Surrogate-model predictions

cubic LuPd(110)/hexagonal NbSi$_{2}$(10$\bar{1}$0) was studied in estimated r2SCAN+rVV10, where its work of separation W$_{sep}$ equals 3.26 J m⁻². Within estimated r2SCAN+rVV10, orthorhombic HfSi(210)/β-W(100) is found to have a work of separation W$_{sep}$ of 4.75 J m⁻². cubic LuRh$_{2}$(111)/CaCu5-type YCo$_{5}$(11$\bar{2}$1) was studied in estimated r2SCAN+rVV10, where its work of separation W$_{sep}$ equals 3.83 J m⁻². L21 Co$_{2}$FeAl(110)/orthorhombic Sb$_{2}$Se$_{3}$(101) was studied in estimated r2SCAN+rVV10 (remark: this method failed a lab check: work of separation), where its work of separation W$_{sep}$ equals 2 J m⁻². Within estimated r2SCAN+rVV10, L12 Ni$_{3}$Si(100)/tetragonal Hf$_{3}$Te$_{2}$(001) is found to have a work of separation W$_{sep}$ of 1.76 J m⁻². Within estimated r2SCAN+rVV10, Co(0001) bonded to Y$_{2}$Si$_{2}$O$_{7}$(111) (remark: this method failed a lab check: a work of adhesion's change between two substrates) is found to have a work of separation W$_{sep}$ of 0.89 J m⁻². fcc Cu(100)/scheelite-type SrZnF$_{4}$(001) was studied in estimated r2SCAN+rVV10 (remark: this method failed a lab check: work of separation), where its work of separation W$_{sep}$ equals 0.55 J m⁻². cubic NaBr(110)/orthorhombic Sb$_{2}$Se$_{3}$(100) was studied in estimated r2SCAN+rVV10, where its work of separation W$_{sep}$ equals 0.24 J m⁻². tetragonal Zr$_{9}$S$_{2}$(001)/tetragonal AuI(001) was studied in estimated r2SCAN+rVV10 (remark: this method failed a lab check: work of separation), where its work of separation W$_{sep}$ equals 1.76 J m⁻². Within estimated r2SCAN+rVV10, I4/mmm Y2BiO2(103) on Pm-3m FeNi3(110) is found to have a work of separation W$_{sep}$ of 1.92 J m⁻². trigonal BaMg$_{2}$As$_{2}$(10$\bar{1}$1)/B1 NaI(100) was studied in estimated r2SCAN+rVV10, where its work of separation W$_{sep}$ equals 0.42 J m⁻². Within estimated r2SCAN+rVV10, cubic TmMg(100)/tetragonal BaO$_{2}$(110) (remark: this method failed a lab check: work of separation) is found to have a work of separation W$_{sep}$ of 4.39 J m⁻². Within estimated r2SCAN+rVV10, cubic PdCu$_{3}$(110)/orthorhombic Ca$_{2}$SiO$_{4}$(010) (remark: this method failed a lab check: work of separation) is found to have a work of separation W$_{sep}$ of 1.24 J m⁻². Within estimated r2SCAN+rVV10, Ru(0001) bonded to RuB$_{2}$(110) (remark: this method has passed no lab check, and failed one on pairs that react) is found to have a work of separation W$_{sep}$ of 4.58 J m⁻². Within estimated r2SCAN+rVV10, cubic TaN(100)/monoclinic TaSe$_{3}$(001) is found to have a work of separation W$_{sep}$ of 1.47 J m⁻². Within estimated r2SCAN+rVV10, cubic CdS(100)/cubic Na$_{2}$Se(111) is found to have a work of separation W$_{sep}$ of 0.74 J m⁻². Within estimated r2SCAN+rVV10, orthorhombic IrSi(011)/tetragonal Ta$_{4}$N$_{5}$(100) is found to have a work of separation W$_{sep}$ of 2.27 J m⁻². orthorhombic YGe(010)/orthorhombic KAs(010) was studied in estimated r2SCAN+rVV10 (remark: this method failed a lab check: work of separation), where its work of separation W$_{sep}$ equals 0.33 J m⁻². Pt3Sn(111) on Li2CO3(001) (zabuyelite structure) was studied in estimated r2SCAN+rVV10 (remark: this method failed a lab check: a work of adhesion's change between two substrates), where its work of separation W$_{sep}$ equals 0.45 J m⁻². hexagonal Co(10$\bar{1}$0)/orthorhombic Ir$_{2}$Si(100) was studied in estimated r2SCAN+rVV10, where its work of separation W$_{sep}$ equals 4.03 J m⁻². Within estimated r2SCAN+rVV10, monoclinic Nb$_{2}$Se$_{3}$(10$\bar{1}$)/cubic ScPd$_{3}$(110) is found to have a work of separation W$_{sep}$ of 1.61 J m⁻². rhombohedral B(01$\bar{1}$2)/rhombohedral NaHF$_{2}$(01$\bar{1}$2) was studied in estimated r2SCAN+rVV10, where its work of separation W$_{sep}$ equals 1.11 J m⁻². Within estimated r2SCAN+rVV10, tetragonal Nb$_{4}$O$_{5}$(100)/tetragonal CuAu(110) is found to have a work of separation W$_{sep}$ of 2.68 J m⁻². Within estimated r2SCAN+rVV10, Fd-3m MgCu2(100) on P-3m1 SrMg2N2(10-11) (remark: this method failed a lab check: work of separation) is found to have a work of separation W$_{sep}$ of 1.34 J m⁻².